Within ML-r2SCAN+rVV10, Sr4Y2Se2S5 in C2/c is found to have a cohesive energy per atom of 5.3 eV/atom. ScZrIrZn in F-43m was studied in ML-DFT-r2SCAN, where its cohesive energy per atom equals 5.3 eV/atom. SnGe2Se3 in P21/m was studied in ML-r2SCAN+rVV10, where its cohesive energy per atom equals 3.6 eV/atom. Within ML-DFT-r2SCAN, SrZnSO5 in C2/c is found to have a cohesive energy per atom of 4.7 eV/atom. Within ML-DFT-r2SCAN, CaAsSi in C2 is found to have a cohesive energy per atom of 3.9 eV/atom. Mn5Fe3H20 in I-4 was studied in ML-DFT-r2SCAN, where its cohesive energy per atom equals 2.8 eV/atom. Hf2ZnC2 in Cmmm was studied in ML-DFT-r2SCAN, where its cohesive energy per atom equals 6.6 eV/atom. Within ML-DFT-r2SCAN, Sr3Pd7Sn2 in R-3m is found to have a cohesive energy per atom of 4.0 eV/atom. Within ML-DFT-r2SCAN, Sc18Bi6N3O16 in I4/mmm is found to have a cohesive energy per atom of 6.3 eV/atom. Within ML-r2SCAN+rVV10, BeHfTe in P4/nmm is found to have a cohesive energy per atom of 4.9 eV/atom. CdNi3Se4 in C2 was studied in ML-DFT-r2SCAN, where its cohesive energy per atom equals 3.5 eV/atom. CoVGe2 in P-4m2 was studied in ML-r2SCAN+rVV10, where its cohesive energy per atom equals 4.6 eV/atom. Within ML-r2SCAN+rVV10, In3Sb4O8 in P-6m2 is found to have a cohesive energy per atom of 4.1 eV/atom. Sr20In33 in Immm was studied in ML-r2SCAN+rVV10, where its cohesive energy per atom equals 2.9 eV/atom. Ba3Ra4O7 in R-3m was studied in ML-DFT-r2SCAN, where its cohesive energy per atom equals 5.0 eV/atom. LiNa13Ra7Ba14Hg7P14S14 in P3 was studied in ML-DFT-r2SCAN, where its cohesive energy per atom equals 3.5 eV/atom.